At the ML-r²SCAN+rVV10 level, Zn-Mg-Si-O glass (cation ratio Zn:Mg:Si = 70:17:13) (remark: a learned potential made the glass) shows a density of 4.6 g cm⁻³.

At the ML-r²SCAN+rVV10 level, Ti-Nb-Si-W-O glass (cation ratio Ti:Nb:Si:W = 63:18:14:5) (remark: a learned potential made the glass) shows a density of 3.9 g cm⁻³.

At the ML-r²SCAN+rVV10 level, amorphous Si67B33 oxynitride with 29% N (remark: a learned potential made the glass) shows a density of 2.3 g cm⁻³.

According to ML-r²SCAN+rVV10, Zr-Al-Si-Ti-O glass (cation ratio Zr:Al:Si:Ti = 67:19:8:6) (remark: a learned potential made the glass) has a density of 4.8 g cm⁻³.

According to ML-r²SCAN+rVV10, amorphous P57B31S12 oxide (remark: a learned potential made the glass) has a density of 2.5 g cm⁻³.

At the ML-r²SCAN+rVV10 level, zinc-arsenic-selenium glass (28 at.% Zn, 22 at.% As and 50 at.% Se) (remark: a learned potential made the glass) shows a density of 4.7 g cm⁻³.

According to ML-r²SCAN+rVV10, arsenic-antimony-selenium glass (10 at.% As, 35 at.% Sb and 55 at.% Se) (remark: a learned potential made the glass) has a density of 5.1 g cm⁻³.

According to ML-r²SCAN+rVV10, amorphous Hf38Si33Al29 oxide (remark: a learned potential made the glass) has a density of 5.4 g cm⁻³.

According to ML-r²SCAN+rVV10, germanium-silicon-antimony-selenium glass (43 at.% Ge, 11 at.% Si, 10 at.% Sb and 36 at.% Se) (remark: a learned potential made the glass) has a density of 4.7 g cm⁻³.

According to ML-r²SCAN+rVV10, amorphous Sn59Ge24Zn17 oxide (remark: a learned potential made the glass) has a density of 6.0 g cm⁻³.

At the ML-r²SCAN+rVV10 level, W-B-Ba-O glass (cation ratio W:B:Ba = 51:40:9) (remark: a learned potential made the glass) shows a density of 4.6 g cm⁻³.

According to ML-r²SCAN+rVV10, amorphous Si79La16Zn5 oxide (remark: a learned potential made the glass) has a density of 3.1 g cm⁻³.

According to ML-r²SCAN+rVV10, amorphous In56Sn20Zn13Ta11 oxide (remark: a learned potential made the glass) has a density of 6.9 g cm⁻³.

According to ML-r²SCAN+rVV10, amorphous Lu31Ta23Te46 (remark: a learned potential made the glass) has a density of 9.7 g cm⁻³.

According to ML-r²SCAN+rVV10, amorphous Si57S43 (remark: a learned potential made the glass) has a density of 2.2 g cm⁻³.

At the ML-r²SCAN+rVV10 level, Al24.7B19.4O35.8N20.1 glass (remark: a learned potential made the glass) shows a density of 2.7 g cm⁻³.